Learned estimates of DFT results for possibly hypothetical materials (not first-principles results):

formula  method  remark  electron barrier [eV]
α-Ga₂O₃(0001) with an YGa₆ overlayer  ML-r2SCAN with HSE06 band edges  this method failed a lab check  0.53
AuSn on InAlAs2(001)  ML-r2SCAN with HSE06 band edges  this method failed a lab check  0.64
SiGe(110) with an YRh overlayer  ML-r2SCAN with HSE06 band edges  this method failed a lab check  0.58
Ni2B on InGaP2(001)  ML-r2SCAN with HSE06 band edges  this method failed a lab check  0.88
Ga₂AsP(001) with a V₂C overlayer  ML-r2SCAN with HSE06 band edges  this method failed a lab check  0.97
GaAs(110) with a V₃Pt overlayer  ML-r2SCAN with HSE06 band edges  this method failed a lab check  0.57
Si(110) with an YZn overlayer  ML-r2SCAN with HSE06 band edges  this method failed a lab check  0.34
Hf5Si3 on Si(111), with segregated Au  ML-r2SCAN with HSE06 band edges  this method failed a lab check  0.48
GaN(000-1) with a TiB overlayer  ML-r2SCAN with HSE06 band edges  this method failed a lab check  0.27
Cd₂SeTe(110) with a LaZn₅ overlayer  ML-r2SCAN with HSE06 band edges  this method failed a lab check  -0.28
AlAs(110) with an Au₃In overlayer  ML-r2SCAN with HSE06 band edges  this method failed a lab check  1.16
AlN(000-1) with a TiGa₃ overlayer  ML-r2SCAN with HSE06 band edges  this method failed a lab check  2.03
β-Ga₂O₃(001) with an ErAu₂ overlayer  ML-r2SCAN with HSE06 band edges  this method failed a lab check; 4f levels left out  -0.09
AlGaN₂(0001) with a Sm overlayer  ML-r2SCAN with HSE06 band edges  this method failed a lab check; 4f levels left out  0.85
β-Ga₂O₃(001) with a Rh₂P overlayer  ML-r2SCAN with HSE06 band edges  this method failed a lab check  1.00
CdZnTe₂(001) with an Y₂C overlayer  ML-r2SCAN with HSE06 band edges  this method failed a lab check  0.16